| Crystal | Theory | Remark | Electron barrier height [eV] |
|---|---|---|---|
| P63/mmc Ti3SiC2(0001) on R-3m TlBiS2(0001) | ML-r2SCAN+rVV10 with HSE06 band edges | this method failed a lab check | -0.43 |
| TaAs (001) [I41md] on Li3NbO4 (110) [I-43m], fit 2 | ML-r2SCAN+rVV10 with HSE06 band edges | this method failed a lab check | 0.80 |
| Cu (100) [Fm-3m] on Bi4Si3O12 (100) [I-43d] | ML-r2SCAN+rVV10 with HSE06 band edges | this method failed a lab check | 2.10 |
| Ac (111) [Fm-3m] on PbPo (110) [Fm-3m], fit 2 | ML-r2SCAN+rVV10 with HSE06 band edges | this method failed a lab check | -0.24 |
| Ta2C (01-11) [P-3m1] on InGaN2 (100) [Pmc21] [wurtzite (11-20)] | ML-r2SCAN+rVV10 with HSE06 band edges | this method failed a lab check | -0.28 |
| ZrC (100) [Fm-3m] on Al5C3N (0001) [P63/mmc] | ML-r2SCAN+rVV10 with HSE06 band edges | this method failed a lab check | 1.20 |
| ScPd3 (110) [Pm-3m] on C (111) [Fd-3m] | ML-r2SCAN+rVV10 with HSE06 band edges | this method failed a lab check | 4.23 |
| RuAl (100) [Pm-3m] on MgSb2O6 (100) [P42/mnm] | ML-r2SCAN+rVV10 with HSE06 band edges | this method failed a lab check | 0.00 |
| LaSb (100) [Fm-3m] on Bi4Te3 (01-15) [R-3m] | ML-r2SCAN+rVV10 with HSE06 band edges | this method failed a lab check | 0.07 |
| NbO (110) [Pm-3m] on SrN6 (011) [Fddd] | ML-r2SCAN+rVV10 with HSE06 band edges | this method failed a lab check | 1.38 |
| ZrSi2 (010) [Cmcm] on RbDyO2 (10-14) [R-3m], fit 2 | ML-r2SCAN+rVV10 with HSE06 band edges | this method failed a lab check; 4f levels left out | 1.12 |
| ZrTe2 (0001) [P-3m1] on Sc2O2S (0001) [P63/mmc] | ML-r2SCAN+rVV10 with HSE06 band edges | this method failed a lab check | 2.34 |
| YSi (010) [Cmcm] on CdSe (10-10) [P63mc] | ML-r2SCAN+rVV10 with HSE06 band edges | this method failed a lab check | -0.15 |
| Pm-3m TaIr3(111) on P-3m1 SrMg2N2(10-11), fit 3 | ML-r2SCAN+rVV10 with HSE06 band edges | this method failed a lab check | 1.72 |
| Pm-3n Nb3Pt(100) on I4/mmm Na4OI2(001) | ML-r2SCAN+rVV10 with HSE06 band edges | this method failed a lab check | 1.12 |
| TiN (100) [Fm-3m] on SiS2 (110) [Ibam], fit 3 | ML-r2SCAN+rVV10 with HSE06 band edges | this method failed a lab check | 0.21 |